These calculated values have been blurred a little, so none is exact.

The short answer is that the approximate r2SCAN+rVV10 with HSE06 band edges barrier height for holes going from MgAl$_{2}$Se$_{4}$ to In$_{2}$Se$_{3}$-tet for the 2D heterostructure In2Se3-tet/MgAl$_{2}$Se$_{4}$ (remark: this method failed a lab check: barrier for holes) is about 0.50 eV.
The approximate r2SCAN+rVV10 with HSE06 band edges value of the barrier height for holes going from ZrS$_{2}$ to WSeS for the 2D heterostructure WSeS/ZrS$_{2}$ (remark: this method failed a lab check: barrier for holes) is about -0.96 eV.
Turning to PtSeS on ZrS2 (remark: this method failed a lab check: barrier for holes), the approximate r2SCAN+rVV10 with HSE06 band edges barrier height for holes going from ZrS$_{2}$ to PtSeS amounts to -0.85 eV.
Within the approximate r2SCAN+rVV10 with HSE06 band edges approximation, the barrier height for holes going from PtSSe to MoSi$_{2}$N$_{4}$ for MoSi2N4 on PtSSe (remark: this method failed a lab check: barrier for holes) takes the value about -0.27 eV.
If approximate r2SCAN+rVV10 with HSE06 band edges is used for the 2D heterostructure HfSe$_{2}$/BiTeI (remark: this method failed a lab check: barrier for holes), the resulting barrier height for holes going from BiTeI to HfSe$_{2}$ is about -0.40 eV.
When the 2D heterostructure WTeSe/MoSeS (remark: this method failed a lab check: barrier for holes) is treated with approximate r2SCAN+rVV10 with HSE06 band edges, the barrier height for holes going from MoSeS to WTeSe is about -0.8 eV.
The approximate r2SCAN+rVV10 with HSE06 band edges barrier height for holes going from SnS$_{2}$ to ZrSeS for the 2D heterostructure ZrSeS/SnS$_{2}$ (remark: this method failed a lab check: barrier for holes) is -1.46 eV.
At the approximate r2SCAN+rVV10 with HSE06 band edges level, the barrier height for holes going from WS$_{2}$ to MoS$_{2}$ for the 2D heterostructure MoS$_{2}$/WS$_{2}$ (remark: this method failed a lab check: barrier for holes) is about 0.83 eV.
We report the approximate r2SCAN+rVV10 with HSE06 band edges barrier height for holes going from BiTeCl to SnO for the 2D heterostructure SnO/BiTeCl (remark: this method failed a lab check: barrier for holes) as about -0.92 eV.
Modelling PbO on In2Se3-tet (remark: this method failed a lab check: barrier for holes) with approximate r2SCAN+rVV10 with HSE06 band edges, one finds that the barrier height for holes going from In$_{2}$Se$_{3}$-tet to PbO is about -0.03 eV.
Within the approximate r2SCAN+rVV10 with HSE06 band edges approximation, the barrier height for holes going from BiI$_{3}$ to MoS$_{2}$ for the 2D heterostructure MoS$_{2}$/BiI$_{3}$ (remark: this method failed a lab check: barrier for holes) takes the value -0.78 eV.
